| Compound | Space group | Method | Incompressibility [GPa] |
|---|---|---|---|
| Sc3Pd2Ge4 | C2/m | ML-r2SCAN meta-GGA | 109 |